A fitted model's guesses for real and hypothetical materials

BaNiO3(10-10) deposited on TiO2(100) [P42/mnm] / ML-r2SCAN+rVV10 (remark: this method failed a lab check) / interfacial work of separation 0.45 J m⁻²